Machine-learning estimates, not calculations

Formula	Theory	W$_{sep}$ [J/m^2]
P-62m Pt2Ge(10-11) on P4/mbm Nb3Si2(100)	ML-estimated r2SCAN+rVV10	4.2